# Values estimated by a neural network for materials that may not exist (not first-principles results)

| compound | space group | case | theory | remark | energy of formation for net charge +1 with the electron chemical potential at the VBM [eV] |
|---|---|---|---|---|---|
| Al₄SiO₈ | P2₁, monoclinic | Si vacancy (VSi), in the growth that favours it most | ML-r2SCAN with HSE06 band edges | further charges may be stable | 6.0 |
| CdSb-type zinc monoarsenide | - | H interstitial defect (Hᵢ), in the growth that favours it most | ML-r2SCAN with HSE06 band edges | further charges may be stable | 1.4 |
| InGa7O12 | P-1 | interstitial H, in the growth that favours it most | ML-r2SCAN with HSE06 band edges | further charges may be stable | -2.2 |
| ordered Mg₀.₂₅Hg₀.₂₅Cd₀.₅S | I4̄2m, tetragonal | Li dopant on a Mg site (LiMg), in the growth that favours it most | ML-r2SCAN+rVV10 with HSE06 band edges | further charges may be stable | 0.6 |